Estimates for ideal, clean interfaces

{"compound": "TiAl-terminated Ti3AlN(111)–CuZn(110) interface", "method": "surrogate r2SCAN+rVV10", "remark": "this method has passed no lab check, and failed one on pairs that react", "separation work [J m⁻²]": 3.3}
{"compound": "P-3m1 PdTe2(0001) on P6/mmm SrPd5(10-10)", "method": "surrogate r2SCAN+rVV10", "ideal work of separation (W_sep) [J m⁻²]": 2.2}
{"compound": "P-3m1 Pr2O2S(01-11) on Pnma YCuS2(100)", "method": "surrogate r2SCAN+rVV10", "ideal work of separation (W_sep) [J m⁻²]": 0.8}
{"compound": "tetragonal Ta2Ni(110) deposited on hexagonal Ti(10-10)", "method": "surrogate r2SCAN+rVV10", "ideal work of separation (W_sep) [J m⁻²]": 5.3}
{"compound": "body-centered cubic W(100) deposited on orthorhombic Te2SO7(110)", "method": "surrogate r2SCAN+rVV10", "remark": "this method failed a lab check: work of separation", "ideal work of separation (W_sep) [J m⁻²]": 2.6}
{"compound": "pyrite-type PdAs2(110) deposited on tetragonal Ta5Ge3(110)", "method": "surrogate r2SCAN+rVV10", "ideal work of separation (W_sep) [J m⁻²]": 3}
{"compound": "cubic ZrB12(110) deposited on cubic NaBr(110)", "method": "surrogate r2SCAN+rVV10", "remark": "this method failed a lab check: work of separation", "ideal work of separation (W_sep) [J m⁻²]": 0.7}
{"compound": "TiSi2(021) (Cmcm) deposited on orthorhombic perovskite NaMgF3(001)", "method": "surrogate r2SCAN+rVV10", "remark": "this method failed a lab check: work of separation", "ideal work of separation (W_sep) [J m⁻²]": 0.4}
{"compound": "trigonal CaMg2Bi2(0001) deposited on yellow TlI(010)", "method": "surrogate r2SCAN+rVV10", "ideal work of separation (W_sep) [J m⁻²]": 0.4}
{"compound": "rhombohedral HgIn(10-14) deposited on cubic LiCl(100)", "method": "surrogate r2SCAN+rVV10", "remark": "this method failed a lab check: work of separation", "ideal work of separation (W_sep) [J m⁻²]": 0.3}
{"compound": "Fd-3m Ti2C(100) on Cmcm CaPtO3(011)", "method": "surrogate r2SCAN+rVV10", "remark": "this method failed a lab check: work of separation", "ideal work of separation (W_sep) [J m⁻²]": 5.1}
{"compound": "cubic BaSe(100) deposited on cubic InSb(110)", "method": "surrogate r2SCAN+rVV10", "ideal work of separation (W_sep) [J m⁻²]": 0.3}
{"compound": "hexagonal WC(11-20) deposited on P-Ti3AlC(110)", "method": "surrogate r2SCAN+rVV10", "ideal work of separation (W_sep) [J m⁻²]": 5}
{"compound": "hexagonal Hf(10-10) deposited on hexagonal ScTe(10-13)", "method": "surrogate r2SCAN+rVV10", "ideal work of separation (W_sep) [J m⁻²]": 2.3}
{"compound": "hexagonal Hf(0001) deposited on cubic Laves phase YRh2(111)", "method": "surrogate r2SCAN+rVV10", "ideal work of separation (W_sep) [J m⁻²]": 3.7}
{"compound": "ferroelectric orthorhombic HfO2(110) deposited on rhombohedral InBO3(10-14)", "method": "surrogate r2SCAN+rVV10", "ideal work of separation (W_sep) [J m⁻²]": 2.4}
{"compound": "Fm-3m Co2MnSn(111) on Cmcm CaAg(001)", "method": "surrogate r2SCAN+rVV10", "ideal work of separation (W_sep) [J m⁻²]": 2.7}
{"compound": "Cu3Au-type NbIr3(100) deposited on hexagonal Mg(10-11)", "method": "surrogate r2SCAN+rVV10", "ideal work of separation (W_sep) [J m⁻²]": 3.8}
{"compound": "cubic LaRu2(100) deposited on CrB-type NiB(110)", "method": "surrogate r2SCAN+rVV10", "ideal work of separation (W_sep) [J m⁻²]": 4}
{"compound": "CrB-type NiB(110) deposited on tetragonal NbAs(001)", "method": "surrogate r2SCAN+rVV10", "ideal work of separation (W_sep) [J m⁻²]": 4.6}
{"compound": "fcc Cu(110) deposited on monoclinic Hf2Te(100)", "method": "surrogate r2SCAN+rVV10", "ideal work of separation (W_sep) [J m⁻²]": 2.2}
{"compound": "CsCl-type PrMg(110) deposited on orthorhombic Ru4Si3(001)", "method": "surrogate r2SCAN+rVV10", "ideal work of separation (W_sep) [J m⁻²]": 3.3}
{"compound": "CsCl-type ErMg(110) deposited on cubic MgAg(110)", "method": "surrogate r2SCAN+rVV10", "ideal work of separation (W_sep) [J m⁻²]": 2}
{"compound": "rhombohedral Al2O3(0001) deposited on trigonal Ge2As2Te5(0001)", "method": "surrogate r2SCAN+rVV10", "ideal work of separation (W_sep) [J m⁻²]": 0.5}
{"compound": "hexagonal MoSe2(0001) deposited on orthorhombic SrGd2O4(100)", "method": "surrogate r2SCAN+rVV10", "ideal work of separation (W_sep) [J m⁻²]": 0.4}
{"compound": "A15 Nb3Te(111) deposited on rhombohedral TlSbTe2(0001)", "method": "surrogate r2SCAN+rVV10", "remark": "this method failed a lab check: work of separation", "ideal work of separation (W_sep) [J m⁻²]": 1.6}
{"compound": "Si-terminated V3Si(111)–Ba(110) interface", "method": "surrogate r2SCAN+rVV10", "remark": "this method has passed no lab check, and failed one on pairs that react", "separation work [J m⁻²]": 1.8}
{"compound": "Ir(111) on LiF(001) (rock salt structure)", "method": "surrogate r2SCAN+rVV10", "remark": "this method failed a lab check: a work of adhesion's change between two substrates", "separation work [J m⁻²]": 0.5}
{"compound": "hexagonal AuSn(10-10) deposited on cubic YSb(100)", "method": "surrogate r2SCAN+rVV10", "ideal work of separation (W_sep) [J m⁻²]": 0.9}
{"compound": "body-centered cubic Nb(110) deposited on orthorhombic CaTi2O4(010)", "method": "surrogate r2SCAN+rVV10", "ideal work of separation (W_sep) [J m⁻²]": 2.8}
{"compound": "monoclinic Ni3Sn4(001) deposited on hexagonal Ti(10-11)", "method": "surrogate r2SCAN+rVV10", "ideal work of separation (W_sep) [J m⁻²]": 3.7}
{"compound": "P4/mmm TiAl(110) on Cmcm YGe(111)", "method": "surrogate r2SCAN+rVV10", "ideal work of separation (W_sep) [J m⁻²]": 2.2}